| formula | symmetry | system | method | remark | result |
|---|---|---|---|---|---|
| titanium containing dissolved platinum at 600 kelvin | - | - | ML-r2SCAN meta-GGA | - | ΔG$_{seg}$ at grain boundaries -0.4 eV |
| Sr18P17IF2 | I-4 | - | ML-HSE06 hybrid DFT | - | predicted band-gap energy 1.5 eV |
| Cu$_3$P$_8$S$_6$N$_3$ | Pnma | - | ML-r2SCAN meta-GGA | - | effective mass of a hole (m*$_h$) 2.5 mₑ |
| amorphous Ge41Ga9S50 | - | - | ML-HSE06 hybrid DFT | a learned potential made the glass | predicted E$_g$ excluding tail states 2.1 eV |
| Lu$_3$SeS$_2$ | P-3m1 | - | ML-r2SCAN meta-GGA | - | plasma energy 5.8 eV |
| CsSrRu$_3$RhAs$_4$ | Pmm2 | (211) surface plane | ML-r2SCAN meta-GGA | - | electron work function 3.6 eV |
| RhSi on 4H-SiC(0001) | - | - | ML-r2SCAN meta-GGA | - | interfacial energy σ 1.7 J m⁻² |
| zirconium gallium oxide glass (Ga/(Zr+Ga) = 0.11) | - | - | ML-r²SCAN+rVV10 | a learned potential made the glass | energy of formation ΔE$_f$ -3.5 eV per atom |
| MgCa$_2$O$_3$ | Pnma | (111) surface plane, from the bulk band edges | ML-r2SCAN meta-GGA | - | ionization energy 4.3 eV |
| Ti | P63/mmc | dilute Zr solute | ML-r2SCAN meta-GGA | - | dissolution energy from the elemental solute 0.3 eV |
| SrErZnFe$_2$Si$_3$ | P-6m2 | (10-10) surface plane | ML-RPBE | - | E$_{ad}$ of H using RPBE -0.5 eV |
| CuAu(101)/Sr-ended SrSnO$_3$(010) interface | - | - | ML-r²SCAN+rVV10 | this method failed a lab check | interfacial cleavage energy 0.8 J m⁻² |
| In$_{0.1875}$Al$_{0.5}$Ga$_{0.3125}$N–AlGaN (50% Al) heterointerface, pseudomorphic on Al$_{0.375}$Ga$_{0.625}$N(10−10) | - | - | ML-HSE06+SOC | this method failed a lab check | band offset CBM(Al$_{0.5}$Ga$_{0.5}$N) − CBM(In$_{0.1875}$Al$_{0.5}$Ga$_{0.3125}$N) 0.6 eV |
| Nb$_2$Pd$_3$S$_8$ | Pbcn | temperature: 300 | ML-r2SCAN meta-GGA | - | κ$_L$ (avg., isotopically pure, 300 K, r2SCAN-BTE) 14 W/(m K) |
| Co2RuZnC | P4/mmm | (112) surface | ML-r2SCAN meta-GGA | - | electron work function 4.9 eV |
| Ga–Ge–S glass (4 at.% Ga, 32 at.% Ge and 64 at.% S) | - | - | ML-HSE06 hybrid DFT | a learned potential made the glass | predicted E$_g$ excluding tail states 2.8 eV |